Estimates for ideal, clean interfaces

At the ML-predicted r2SCAN+rVV10 level, the Ba3SnO(110) [Pm-3m]/Au(111) [Fm-3m] interface shows a work of separation of 1.31 J/m².
According to ML-predicted r2SCAN+rVV10, the TaSe3(001) [P2_1/m]/LaTe(100) [Fm-3m] interface has a work of separation of 1.5 J/m².
According to ML-predicted r2SCAN+rVV10, the MoO2(100) [P2_1/c]/TaO2(100) [P4_2/mnm] interface has a work of separation of 3.3 J/m².
According to ML-predicted r2SCAN+rVV10, the AuSn4(001) [Ccce]/Be(0001) [P6_3/mmc] interface has a work of separation of 1.33 J/m².
At the ML-predicted r2SCAN+rVV10 level, Pbam Y4C5(010) on Pmn21 Cu3PSe4(010) (remark: this method failed a lab check: work of separation) shows a work of separation of 3.21 J/m².
At the ML-predicted r2SCAN+rVV10 level, the Ti3O(0001) [P-31c]/BeO(0001)A [P6_3mc] interface (remark: this method failed a lab check: work of separation) shows a work of separation of 3.59 J/m².
At the ML-predicted r2SCAN+rVV10 level, the AgGaSe2(101) [I-42d]/CsICl2(10-11) [R-3m] interface shows a work of separation of 0.49 J/m².
At the ML-predicted r2SCAN+rVV10 level, I-4 ZnIn2Se4(100) on I4/mmm Ba2ZrO4(001) shows a work of separation of 0.26 J/m².
According to ML-predicted r2SCAN+rVV10, the Ti3AlN(100) [Pm-3m]/TiIr3(100) [Pm-3m] interface has a work of separation of 5.07 J/m².
According to ML-predicted r2SCAN+rVV10, the Mo(110) [Im-3m]/As2Se3(010) [P2_1/c] interface (remark: this method failed a lab check: work of separation) has a work of separation of 2.5 J/m².
According to ML-predicted r2SCAN+rVV10, Cmcm ZrSi(010) on P6/mmm TiB2(0001) has a work of separation of 4.91 J/m².
According to ML-predicted r2SCAN+rVV10, Pm-3m Fe4N(111) on P-31c Ti6O(0001) has a work of separation of 5.44 J/m².